Output of a DFT surrogate for known or invented materials (not first-principles results).

Compound	Symmetry	Method	Unscreened plasma frequency [eV]
Ti2MnGa4Ir3	P4/mmm, #123	ML-DFT (r2SCAN)	3.28
Ti2PdAs	Pm-3, #200	ML-DFT (r2SCAN)	2.41